Machine-learning estimates, not calculations

WC(11-20) (P-6m2) on an AgGaS2(103) (I-42d) substrate | ML-predicted r2SCAN+rVV10 (remark: this method failed a lab check: work of separation) | work of separation 2.6 J/m²
TaO2(101) (P42/mnm) on a Pt(111) (Fm-3m) substrate | ML-predicted r2SCAN+rVV10 | work of separation 4.2 J/m²
Co(110) (Fm-3m) on a Nb3B4(101) (Immm) substrate | ML-predicted r2SCAN+rVV10 | work of separation 4.5 J/m²
NdSF(001) (P4/nmm) on a BaS(100) (Fm-3m) substrate | ML-predicted r2SCAN+rVV10 | work of separation 0.4 J/m²
TaO2(110) (P42/mnm) on a MgTe2O5(010) (Pbcn) substrate | ML-predicted r2SCAN+rVV10 (remark: this method failed a lab check: work of separation) | work of separation 1.5 J/m²
BN(110) (F-43m) on a Te(10-10) (P3121) substrate | ML-predicted r2SCAN+rVV10 | work of separation 0.3 J/m²
TiW(100) (Fd-3m) [bcc (100)] on a SrMg2N2(0001) (P-3m1) substrate | ML-predicted r2SCAN+rVV10 (remark: this method failed a lab check: work of separation) | work of separation 2.2 J/m²
Fm-3m Au(100) on Pbcn W2C(010) | ML-predicted r2SCAN+rVV10 | work of separation 3.4 J/m²
CuAl2(110) (I4/mcm) on a TiSi2(001) (Fddd) substrate | ML-predicted r2SCAN+rVV10 | work of separation 3 J/m²
Pt(111) on a NbC(110) substrate | ML-predicted r2SCAN+rVV10 (remark: this method has passed no lab check, and failed one on pairs that react) | work of separation 4.4 J/m²
Ta(110) on TiO2(101) (rutile structure) | ML-predicted r2SCAN+rVV10 (remark: this method failed a lab check: a work of adhesion's change between two substrates) | work of separation 2.8 J/m²
P42/mnm MoO2(100) on I-42d CdSnAs2(101) | ML-predicted r2SCAN+rVV10 (remark: this method failed a lab check: work of separation) | work of separation 0.4 J/m²
Pm-3m VTc(100) on Pm-3m SrHg(100) | ML-predicted r2SCAN+rVV10 | work of separation 2.4 J/m²
Mo3B2(201) (P4/mbm) on a LaS(100) (Fm-3m) substrate | ML-predicted r2SCAN+rVV10 | work of separation 1.9 J/m²
Al(100) (Fm-3m) on an AlWO4(20-1) (C2/m) substrate | ML-predicted r2SCAN+rVV10 (remark: this method failed a lab check: work of separation) | work of separation 1.5 J/m²
Ta(110) (Im-3m) on an YbIn(111) (Pm-3m) substrate | ML-predicted r2SCAN+rVV10 | work of separation 2.7 J/m²
W2C(101) (Pbcn) on a MnIr(110) (P4/mmm) substrate | ML-predicted r2SCAN+rVV10 | work of separation 4.5 J/m²
Fm-3m LaSb(100) on I-42m NiSi3P4(100) | ML-predicted r2SCAN+rVV10 (remark: this method failed a lab check: work of separation) | work of separation 1 J/m²
RuO2(100) (P42/mnm) on a BiFeO3(11-20) (R3c) substrate | ML-predicted r2SCAN+rVV10 (remark: this method failed a lab check: work of separation) | work of separation 2.6 J/m²
Pm-3m MgAu(110) on Pm-3m Ca3SnO(100) | ML-predicted r2SCAN+rVV10 (remark: this method failed a lab check: work of separation) | work of separation 1.1 J/m²
P63/mmc TiSe(10-10) on P41212 Ti5Si4(101) | ML-predicted r2SCAN+rVV10 | work of separation 2.2 J/m²
TmMg(100) (Pm-3m) on a Fe3Al(100) (Fm-3m) substrate | ML-predicted r2SCAN+rVV10 | work of separation 3.1 J/m²
MgB2(10-10) (P6/mmm) on an Ag3Sn(001) (Pmmn) substrate | ML-predicted r2SCAN+rVV10 | work of separation 1.7 J/m²
Zr9S2(001) (I41/amd) on a CaIr2P2(10-10) (P3221) substrate | ML-predicted r2SCAN+rVV10 (remark: this method failed a lab check: work of separation) | work of separation 3.1 J/m²
Mo2C(010) (Pbcn) on a NbIr(110) (P4/mmm) substrate | ML-predicted r2SCAN+rVV10 | work of separation 5.1 J/m²
W(110) (Im-3m) on a FeAl6(111) (Cmcm) substrate | ML-predicted r2SCAN+rVV10 | work of separation 4.2 J/m²
Ag(111) (Fm-3m) on a CaH2(100) (Pnma) substrate | ML-predicted r2SCAN+rVV10 (remark: this method failed a lab check: work of separation) | work of separation 1 J/m²
Cr3C2(001) (Pnma) on a Nd2O3(0001) (P-3m1) substrate | ML-predicted r2SCAN+rVV10 (remark: this method failed a lab check: work of separation) | work of separation 1.9 J/m²
Ni5Ge3(100) (C2) on an InAs(110) (F-43m) substrate | ML-predicted r2SCAN+rVV10 (remark: this method failed a lab check: work of separation) | work of separation 1.9 J/m²
Rh(001) on a MoB2(10−14) substrate | ML-predicted r2SCAN+rVV10 (remark: this method has passed no lab check, and failed one on pairs that react) | work of separation 4.5 J/m²
YCuS2(100) (Pnma) on a RbLaO2(10-14) (R-3m) substrate | ML-predicted r2SCAN+rVV10 | work of separation 0.5 J/m²
Be(0001) on a Ta-terminated ε-TaN-structured TaN(0001) substrate | ML-predicted r2SCAN+rVV10 (remark: this method has passed no lab check, and failed one on pairs that react) | work of separation 4.8 J/m²